double perovskite NaLa<sub>2</sub>RuO<sub>6</sub> by ML-r2SCAN+U → elastic constant (C13) 78 GPa
CuGa<sub>6</sub>Sn [#123] by ML-r²SCAN → elastic constant (C13) 54 GPa
BaLa2Se3 [P-3m1] by ML-r2SCAN+rVV10 → elastic constant (C13) 50 GPa
BaMn<sub>2</sub>Co<sub>2</sub>Pb<sub>3</sub>O<sub>8</sub> [#2] by ML-r2SCAN+U → elastic constant (C13) 35 GPa